Cr3In10Ir9Ni4Y11 (space group P-3m1, #164), (10-11) slab / an ML model of the study of adsorption in HSE06+D4 (starting from r2SCAN's structures) / E_ads(H) from HSE06+D4 -1.01 eV
Cu2AuGeS4 (space group I-42m), (100) surface / an ML model of the study of adsorption in HSE06+D4 (starting from r2SCAN's structures) / HSE06-D4 adsorption energy of HCOO -0.93 eV